Surrogate-model predictions

compound, symmetry, system, method, "pairing energy ((Be_Al–F_O)^2- formed from Be_Al^- + F_O^-, positive means attraction) [eV]"
alpha-Al2O3, R-3c, Be on Al's site next to F on O's site, ML-estimated HSE06 hybrid DFT, 0.14